# A fitted model's guesses (not simulated directly)

Compound & Symmetry & System & Method & Remark & Result \\
\hline
Ge3Nb3RhSn3Te6 & R-3 & temperature: 300 & ML-DFT (r2SCAN) & - & directionally averaged lattice thermal conductivity κ_l at room temperature for a monoisotopic composition (Peierls–Boltzmann equation, r2SCAN) 4.5 W/(m K) \\
C6H6KLiO7 & P-1 & - & ML-r2SCAN+rVV10 & - & valence-band hole effective mass 11.3 m0 \\
amorphous Al61Ta39 oxide & - & - & ML-r2SCAN+rVV10 & a learned potential made the glass & formation energy -3.12 eV per atom \\
AgBi2NaSb & I-4m2 & - & ML-DFT (r2SCAN) & - & E_form -0.07 eV per atom \\
a-HfAlON (25.7 at.% Hf, 14.4 at.% Al, 33.5 at.% O and 26.3 at.% N) & - & - & ML-r2SCAN+rVV10 & a learned potential made the glass & density 8.04 g cm⁻³ \\
AgPd6Zn2 & Fmmm & - & ML-DFT (r2SCAN) & - & plasma frequency 5.91 eV \\
a-As-Te-Ga-Si (41 at.% Te, 10 at.% Ga and 8 at.% Si, balance As) & - & - & ML-hybrid DFT (HSE06) & a learned potential made the glass & predicted band gap excluding tail states 1.52 eV \\
Pm-3n Nb3Sn(110)/P6_3mc ZnO(11-20) interface & - & - & ML-r2SCAN+rVV10 & this method failed a lab check & work of interfacial separation 3.29 J m-2 \\
Pbam Bi2Al4O9(010)/I-4 Hg2GeSe4(001) heterointerface & - & - & ML-r2SCAN+rVV10 with HSE06 band edges & - & valence band step from Hg2GeSe4 to Bi2Al4O9 -1.42 eV \\
Mg2Er/Ge(001) Schottky junction & - & - & ML-DFT (r2SCAN) & - & interface energy per unit area -1.00 J m-2 \\
Nd2Os7Si6U2 & I4/mmm & (213)-oriented surface & ML-DFT (r2SCAN) & - & surface energy σ 2.00 J m-2 \\
B6Nb5 & Cmmm & B vacancy diffusion, path: the easiest & ML-r2SCAN on a learned potential's paths & - & activation energy for migration 1.56 eV \\
Al2Zn6Zr & P6/mmm & - & ML-DFT (r2SCAN) & - & plasma frequency 5.49 eV \\
LiInW7Ge13N28 & R3 & - & ML-hybrid DFT (HSE06) & - & predicted band-gap energy 1.76 eV \\
GeMgN4SnZn & Pc & - & ML-DFT (r2SCAN) & - & shear modulus 80 GPa \\
InSbSe4 & P-42_1c & - & ML-r2SCAN+rVV10 & without LO-TO splitting & highest-frequency Γ mode without LO–TO splitting 247 cm-1 \\